{"formula": "amorphous germanium-tellurium-selenium (22 at.% Ge, 41 at.% Te and 37 at.% Se)", "xc": "ML-r²SCAN+rVV10", "remark": "a learned potential made the glass", "mass density ρm [g/cm^3]": 4.9}
{"formula": "Zn0.25Cd0.5Mg0.25Se/CdSe on CdS0.6875Se0.3125(001)", "xc": "ML-HSE06+SOC", "remark": "this method failed a lab check", "valence-band edge of the first layer above that of the second layer [eV]": -0.2}
{"formula": "Cs3InBi2", "sg": "Ibam", "xc": "ML-r²SCAN+rVV10", "modulus of rigidity [GPa]": 5}
{"formula": "LaPO4·H2O", "sg": "P-1", "xc": "ML-r2SCAN", "modulus of rigidity [GPa]": 32}
{"formula": "BiO2", "sg": "Pna21", "case": "(310) slab", "xc": "ML-r2SCAN", "γ_surf [J/m²]": 0.7}
{"formula": "Hf2BSe", "sg": "P63/mmc", "case": "(0001) surface", "xc": "ML-PBEsol", "work function [eV]": 5.0}
{"formula": "Ba4InCo2Bi3Ir6", "sg": "P4mm", "case": "(111) surface", "xc": "ML-r2SCAN", "work function [eV]": 3.2}
{"formula": "BaF2(111)/hexagonal GaN(10-10) heterojunction", "xc": "ML-r²SCAN+rVV10 with HSE06 band edges", "valence-band edge of the film above that of the substrate [eV]": -4.1}
{"formula": "Mg15Zr9NbNi7", "sg": "I4/mmm", "xc": "ML-r2SCAN", "modulus of rigidity [GPa]": 39}
{"formula": "K(110)/rutile-type ZnF2(110) stack", "xc": "ML-r²SCAN+rVV10 with HSE06 band edges", "n-type Schottky barrier height [eV]": 0.2}
{"formula": "H in the Ni matrix (T = 650 K)", "xc": "ML-r2SCAN", "ΔG_seg (bulk → GB) [eV]": -0.3}
{"formula": "Ba3Cu2O5", "sg": "Cm", "xc": "ML-r2SCAN", "high-frequency dielectric constant ε∞ (r2SCAN)": 5.9}